A fitted model's guesses

non-crystalline In–Si–Sn–Nb–O (15.2 at.% In, 12.1 at.% Si, 5.7 at.% Sn, 2.5 at.% Nb and 64.5 at.% O) by ML-r2SCAN meta-GGA (remark: a learned potential made the glass) => dielectric constant κ (static) 11.4
non-crystalline Zr–Y–Lu–O (21.4 at.% Zr, 9.3 at.% Y, 5 at.% Lu and 64.3 at.% O) by ML-r2SCAN meta-GGA (remark: a learned potential made the glass) => dielectric constant κ (static) 21.3
amorphous Nb60Al22Sr18 oxide by ML-r2SCAN meta-GGA (remark: a learned potential made the glass) => dielectric constant κ (static) 16.5
non-crystalline In–Sn–Mg–O (19.5 at.% In, 15.4 at.% Sn, 2.6 at.% Mg and 62.5 at.% O) by ML-r2SCAN meta-GGA (remark: a learned potential made the glass) => dielectric constant κ (static) 15.3
non-crystalline Si–Zr–P–In–O (18.5 at.% Si, 6.5 at.% Zr, 6.2 at.% P, 1.3 at.% In and 67.5 at.% O) by ML-r2SCAN meta-GGA (remark: a learned potential made the glass) => dielectric constant κ (static) 6.00
amorphous Hf60B24Se16 oxide by ML-r2SCAN meta-GGA (remark: a learned potential made the glass) => dielectric constant κ (static) 13.3
non-crystalline Al–Ge–La–O (34.1 at.% Al, 3.9 at.% Ge, 1.2 at.% La and 60.8 at.% O) by ML-r2SCAN meta-GGA (remark: a learned potential made the glass) => dielectric constant κ (static) 9.3
non-crystalline Ca–Al–O (23.7 at.% Ca, 21 at.% Al and 55.3 at.% O) by ML-r2SCAN meta-GGA (remark: a learned potential made the glass) => dielectric constant κ (static) 10.9
non-crystalline Al–Si–La–O–N (22.2 at.% Al, 10.5 at.% Si, 6.2 at.% La, 56.2 at.% O and 4.9 at.% N) by ML-r2SCAN meta-GGA (remark: a learned potential made the glass) => dielectric constant κ (static) 10.1
non-crystalline Si–B–Zn–O (22.6 at.% Si, 8.8 at.% B, 5.1 at.% Zn and 63.5 at.% O) by ML-r2SCAN meta-GGA (remark: a learned potential made the glass) => dielectric constant κ (static) 4.48
amorphous Si57Zn22Ga15Sn6 oxide by ML-r2SCAN meta-GGA (remark: a learned potential made the glass) => dielectric constant κ (static) 6.56
non-crystalline GaSiSbSe (atomic ratio Ga:Si:Sb:Se = 19:36:10:35) by ML-r2SCAN meta-GGA (remark: a learned potential made the glass) => dielectric constant κ (static) 13.9
non-crystalline Zr–Bi–Pb–Ti–O (17.4 at.% Zr, 12.2 at.% Bi, 4.8 at.% Pb, 2.6 at.% Ti and 63 at.% O) by ML-r2SCAN meta-GGA (remark: a learned potential made the glass) => dielectric constant κ (static) 24.3
amorphous Pb30Si13In57 by ML-r2SCAN meta-GGA (remark: a learned potential made the glass) => dielectric constant κ (static) 25.7
non-crystalline GeSbSeS (atomic ratio Ge:Sb:Se:S = 3:28:62:7) by ML-r2SCAN meta-GGA (remark: a learned potential made the glass) => dielectric constant κ (static) 21.5
amorphous Si70Ta25B5 oxynitride with 14% N by ML-r2SCAN meta-GGA (remark: a learned potential made the glass) => dielectric constant κ (static) 6.62
non-crystalline GeSbTe (atomic ratio Ge:Sb:Te = 3:18:79) by ML-r2SCAN meta-GGA (remark: a learned potential made the glass) => dielectric constant κ (static) 41.8
amorphous Si43Y37Al11B9 oxide by ML-r2SCAN meta-GGA (remark: a learned potential made the glass) => dielectric constant κ (static) 9.3
amorphous Si42Ti37Nb21 oxide by ML-r2SCAN meta-GGA (remark: a learned potential made the glass) => dielectric constant κ (static) 11.3
amorphous Al54Li46 oxide by ML-r2SCAN meta-GGA (remark: a learned potential made the glass) => dielectric constant κ (static) 7.8
amorphous Si40Hf32Al28 oxide by ML-r2SCAN meta-GGA (remark: a learned potential made the glass) => dielectric constant κ (static) 8.6
amorphous Hf38Zr34Mo28 oxide by ML-r2SCAN meta-GGA (remark: a learned potential made the glass) => dielectric constant κ (static) 18.4
amorphous Si81Nb11W8 oxynitride with 55% N by ML-r2SCAN meta-GGA (remark: a learned potential made the glass) => dielectric constant κ (static) 8.8
non-crystalline Hf–Al–Mg–O (20.9 at.% Hf, 11.4 at.% Al, 4.4 at.% Mg and 63.3 at.% O) by ML-r2SCAN meta-GGA (remark: a learned potential made the glass) => dielectric constant κ (static) 15.3